Machine-learning estimates, not calculations

Formula  Functional  Remark  Interfacial work of separation [J m⁻²]
P6/mmm YCu5(10-10) on top of Cmcm ScSi(001)  ML-estimated r2SCAN+rVV10  -  2.61
Pmc21 InGaN2(100) [wurtzite (11-20)] on top of P63mc InN(10-10)  ML-estimated r2SCAN+rVV10  -  2
I4/mcm V5Si3(110) on top of I-42d CdSnP2(110)  ML-estimated r2SCAN+rVV10  this method failed a lab check: work of separation  2.94
Pm-3m MgAu(100) on Pm-3m SrMg(100)  ML-estimated r2SCAN+rVV10  -  2.46
P63/mcm Zr5Si3(10-10) on P6/mmm YSi2(10-10)  ML-estimated r2SCAN+rVV10  -  3.32
I41/amd Mo2N(101) on top of I-42d ZnSnSb2(100)  ML-estimated r2SCAN+rVV10  this method failed a lab check: work of separation  2.65
ZrO2(100) (polar orthorhombic hafnia structure) covered by CuZn(110)  ML-estimated r2SCAN+rVV10  this method failed a lab check: a work of adhesion's change between two substrates  0.96
P4/nmm Ta2Se(001) on P63/mmc GaSe(0001)  ML-estimated r2SCAN+rVV10  this method failed a lab check: work of separation  0.34